Estimates, from a fitted model

For each compound: ML-estimated Debye temperature [kelvins]; ML-estimated enthalpy of formation [eV per atom]; ML-estimated thermal conductivity [W/(m K)]; ML-estimated bulk modulus B [GPa]
YbCr0.9Se0.1Sb3 | 210, -0.53, 2.36, 70
orthorhombic CoAuIn (space group No. 62) | 220, -0.05, 13.8, 131
BaCaGe | 220, -0.65, 1.07, 32.3
CaPd2Sn2 | 210, -0.76, 26.3, 83
Li3Cd2SbO6 | 420, -1.8, 2.66, 102
Gd6TeO12 | 410, -3.4, 2.28, 154
Ti0.1W0.9B4.2 | 790, -0.26, 42.4, 276
B2S2Ir | 390, -0.47, 17.7, 145
CrAs0.63Sb0.37 | 360, -0.19, 8.4, 98
NdIr | 180, -0.61, 22.9, 108
TaRuAu | 290, -0.26, 22.2, 229
Co0.9Ni0.1 | 450, -0.02, 92, 182
Ba0.85Mg0.15Ag2SnSe4 | 160, -0.79, 0.441, 35.1
B10Ca6O21 | 550, -3.0, 5.9, 88
Zr2.4Hf0.6Co | 260, -0.28, 3.27, 105
CsCSAs | 130, -0.33, 1.20, 12.8
CaPt2Ge2 | 200, -0.79, 19.5, 120
Mg3BeFe8O16 | 620, -2.1, 7.6, 177
LaLiIn2 | 220, -0.51, 20.2, 48.6
NbTaSeF | 230, -1.4, 5.2, 91
Li0.95Te0.05 | 300, -0.19, 43.3, 13.8
Ti3.75N0.25Ir2O | 380, -1.4, 3.21, 259
cubic TiZnAs2Pt2 (space group No. 216) | 250, -0.67, 2.48, 142
tetragonal Mn1.62Fe1.08Ga (space group No. 139) | 370, -0.16, 7.2, 108
Ni0.2Au0.8 | 190, 0.03, 101, 172
ScVCuO | 420, -1.5, 7.3, 144
Tb3ReS7 | 290, -1.7, 1.44, 82
Be12C | 1200, -0.04, 68, 125
Zn1.92Sb0.08Pd | 300, -0.48, 37.2, 126
Cu2.87Ag0.13SbSe4 | 230, -0.22, 2.11, 62
ScRu2Ge2 | 340, -0.65, 10.8, 161
monoclinic S6Sb5Se (space group No. 12) | 210, -0.28, 1.03, 29.1